Output of a DFT surrogate for known or invented materials:

AlPtGe (No. 44) by ML-DFT (r2SCAN) => formation energy from the elements -0.6 eV atom⁻¹
PaTe2Se3ClO15 (Aea2) by ML-DFT (r2SCAN) => electron band mass 15 m₀
Y4GaPS2 (P2/m) by ML-DFT (r2SCAN) => shear modulus of elasticity 50 GPa
Sc5RhPd2 (No. 55), (010) face by ML-DFT (r2SCAN) => H adsorption energy (r2SCAN) -1.0 eV
junction between In0.125Ga0.875As0.125Sb0.875 and CdSe on a (001) GaSb substrate by ML-HSE06+SOC (remark: this method failed a lab check) => barrier height for holes going from In0.125Ga0.875As0.125Sb0.875 to CdSe 1.4 eV
monolayer SnS on PdTe2 by ML-r²SCAN+rVV10 => rigid work of separation 0.4 J/m²
La2Sn7Ge2Pd13 (No. 28) by ML-DFT (r2SCAN) => unscreened plasma frequency 3.1 eV
amorphous (SiO2)0.851(Al2O3)0.121(In2O3)0.029 by ML-DFT (r2SCAN) (remark: a learned potential made the glass) => formation energy E_f -2.9 eV atom⁻¹
amorphous Al55Ge29La16 oxynitride with 16% N by ML-DFT (r2SCAN) (remark: a learned potential made the glass) => formation energy E_f -2.6 eV atom⁻¹
amorphous As53Te42Se5 by ML-r²SCAN+D3 (remark: a learned potential made the glass) => formation energy E_f 0.1 eV atom⁻¹
amorphous (Al2O3)0.44(B2O3)0.16(MgO)0.272(TiO2)0.128 by ML-r²SCAN+rVV10 (remark: a learned potential made the glass) => Young modulus 119 GPa
Zn2SbAs3 (Cc) by ML-r²SCAN+rVV10 => B0 65 GPa
Li3Ag2MoGa4Bi2O12 (No. 12) by ML-DFT (r2SCAN) => B0 119 GPa
ScTiAs (I4/mmm), (112) surface by ML-DFT (r2SCAN) => WF 3.7 eV
I-42d ZnSnP2(101) covered by P63/mmc WS2(0001) by ML-r²SCAN+rVV10 (remark: this method failed a lab check) => ideal work of separation 0.3 J/m²
Pd5Sc (C2/m), (023) surface by ML-DFT (r2SCAN) => WF 4.6 eV